Neural-network predictions for possibly hypothetical materials (not calculations)

Formula & Functional & Remark & ΔV$_T$ [V] \\
\hline
amorphous SiO2/HfO2 with an oxide layer of 50% Nd and 50% Cs, at 3.6×10¹⁴ cations/cm² & ML-r2SCAN & a learned potential made the glass; this method failed a lab check; the HfO2 is largely crystalline & -1.276 \\
amorphous SiO2/HfO2 with an oxide layer of 75% Th and 25% Ho & ML-r2SCAN & a learned potential made the glass; this method failed a lab check; the HfO2 is largely crystalline & -0.364 \\
amorphous SiO2/HfO2 with an oxide layer of 50% Al and 50% Ra & ML-r2SCAN & a learned potential made the glass; this method failed a lab check; the HfO2 is largely crystalline & -0.607 \\
a-SiO$_2$/a-HfO$_2$ heterostructure with a ternary oxide interlayer of 75 cation% Sr and 25 cation% Eu & ML-r2SCAN & a learned potential made the glass; this method failed a lab check; the HfO2 is largely crystalline & -1.007 \\
amorphous SiO$_2$/HfO$_2$ stack with an oxide layer whose cations are 50% calcium and 50% thulium at a combined areal density of 3.6×10¹⁴ cm⁻² & ML-r2SCAN & a learned potential made the glass; this method failed a lab check; the HfO2 is largely crystalline & -0.597 \\
a-SiO$_2$/a-HfO$_2$ heterostructure with a ternary oxide interlayer of 75 cation% Gd and 25 cation% Mo & ML-r2SCAN & a learned potential made the glass; this method failed a lab check; the HfO2 is largely crystalline & -0.335 \\
a-SiO$_2$/a-HfO$_2$ heterostructure with a ternary oxide interlayer of 50 cation% Ga and 50 cation% Rb & ML-r2SCAN & a learned potential made the glass; this method failed a lab check; the HfO2 is largely crystalline & -1.015 \\
amorphous SiO2/HfO2 with an oxide layer of 50% Ba and 50% Li & ML-r2SCAN & a learned potential made the glass; this method failed a lab check; the HfO2 is largely crystalline & -1.199 \\
amorphous SiO$_2$/HfO$_2$ stack with an oxide layer whose cations are 50% germanium and 50% yttrium at a combined areal density of 3.6×10¹⁴ cm⁻² & ML-r2SCAN & a learned potential made the glass; this method failed a lab check; the HfO2 is largely crystalline & -0.190 \\
a-SiO$_2$/a-HfO$_2$ heterostructure with a ternary oxide interlayer of 75 cation% Gd and 25 cation% Pb & ML-r2SCAN & a learned potential made the glass; this method failed a lab check; the HfO2 is largely crystalline & -0.594 \\
amorphous SiO2/HfO2 with an oxide layer of 75% Ti and 25% Dy & ML-r2SCAN & a learned potential made the glass; this method failed a lab check; the HfO2 is largely crystalline & -0.125 \\
a-SiO$_2$/a-HfO$_2$ heterostructure with a ternary oxide interlayer of 75 cation% Tc and 25 cation% Zr & ML-r2SCAN & a learned potential made the glass; this method failed a lab check; the HfO2 is largely crystalline & -0.179 \\
amorphous SiO2/HfO2 with an oxide layer of 75% Mo and 25% Hg & ML-r2SCAN & a learned potential made the glass; this method failed a lab check; the HfO2 is largely crystalline & -0.533 \\
a-SiO$_2$/a-HfO$_2$ heterostructure with a ternary oxide interlayer of 50 cation% Mo and 50 cation% Ta & ML-r2SCAN & a learned potential made the glass; this method failed a lab check; the HfO2 is largely crystalline & -0.286 \\
a-SiO$_2$/a-HfO$_2$ heterostructure with a ternary oxide interlayer of 75 cation% Sn and 25 cation% La & ML-r2SCAN & a learned potential made the glass; this method failed a lab check; the HfO2 is largely crystalline & -0.196 \\
a-SiO$_2$/a-HfO$_2$ heterostructure with a ternary oxide interlayer of 75 cation% Na and 25 cation% Hg & ML-r2SCAN & a learned potential made the glass; this method failed a lab check; the HfO2 is largely crystalline & -1.532 \\
amorphous SiO$_2$/HfO$_2$ stack with an oxide layer whose cations are 50% dysprosium and 50% vanadium at a combined areal density of 10.9×10¹⁴ cm⁻² & ML-r2SCAN & a learned potential made the glass; this method failed a lab check; the HfO2 is largely crystalline & -0.222 \\
a-SiO$_2$/a-HfO$_2$ heterostructure with a ternary oxide interlayer of 75 cation% Ga and 25 cation% Lu & ML-r2SCAN & a learned potential made the glass; this method failed a lab check; the HfO2 is largely crystalline & 0.026 \\
amorphous SiO$_2$/HfO$_2$ interface modified by a layer of tellurium oxide & ML-r2SCAN & a learned potential made the glass; this method failed a lab check; the HfO2 is largely crystalline & -0.913 \\
a-SiO$_2$/a-HfO$_2$ heterostructure with a ternary oxide interlayer of 75 cation% Mo and 25 cation% Ag & ML-r2SCAN & a learned potential made the glass; this method failed a lab check; the HfO2 is largely crystalline & -0.510 \\
a-SiO$_2$/a-HfO$_2$ heterostructure with a ternary oxide interlayer of 50 cation% Ac and 50 cation% Zr & ML-r2SCAN & a learned potential made the glass; this method failed a lab check; the HfO2 is largely crystalline & -0.408 \\
amorphous SiO2/HfO2 with an oxide layer of Ac, at 3.6×10¹⁴ cations/cm² & ML-r2SCAN & a learned potential made the glass; this method failed a lab check; the HfO2 is largely crystalline & -0.599 \\
a-SiO$_2$/a-HfO$_2$ heterostructure with a ternary oxide interlayer of 75 cation% Cs and 25 cation% Nb & ML-r2SCAN & a learned potential made the glass; this method failed a lab check; the HfO2 is largely crystalline & -1.732 \\
amorphous SiO$_2$/HfO$_2$ interface modified by a layer of silicon oxide & ML-r2SCAN & a learned potential made the glass; this method failed a lab check; the HfO2 is largely crystalline & -0.112 \\
amorphous SiO$_2$/HfO$_2$ stack with an oxide layer whose cations are 50% niobium and 50% lutetium at a combined areal density of 10.9×10¹⁴ cm⁻² & ML-r2SCAN & a learned potential made the glass; this method failed a lab check; the HfO2 is largely crystalline & -0.064 \\
amorphous SiO2/HfO2 with an oxide layer of 75% Ge and 25% Bi & ML-r2SCAN & a learned potential made the glass; this method failed a lab check; the HfO2 is largely crystalline & -0.357 \\
a-SiO$_2$/a-HfO$_2$ heterostructure with a ternary oxide interlayer of 75 cation% Mg and 25 cation% Te & ML-r2SCAN & a learned potential made the glass; this method failed a lab check; the HfO2 is largely crystalline & -0.400 \\
a-SiO$_2$/a-HfO$_2$ heterostructure with a ternary oxide interlayer of 50 cation% Ce and 50 cation% Sr & ML-r2SCAN & a learned potential made the glass; this method failed a lab check; the HfO2 is largely crystalline & -0.732 \\
amorphous SiO2/HfO2 with an oxide layer of 50% Ta and 50% Y & ML-r2SCAN & a learned potential made the glass; this method failed a lab check; the HfO2 is largely crystalline & -0.194 \\
a-SiO$_2$/a-HfO$_2$ heterostructure with a ternary oxide interlayer of 50 cation% Mg and 50 cation% Nd & ML-r2SCAN & a learned potential made the glass; this method failed a lab check; the HfO2 is largely crystalline & -0.476 \\
amorphous SiO2/HfO2 with an oxide layer of 75% W and 25% B & ML-r2SCAN & a learned potential made the glass; this method failed a lab check; the HfO2 is largely crystalline & -0.209 \\
a-SiO$_2$/a-HfO$_2$ heterostructure with a ternary oxide interlayer of 75 cation% In and 25 cation% Ag & ML-r2SCAN & a learned potential made the glass; this method failed a lab check; the HfO2 is largely crystalline & -0.479 \\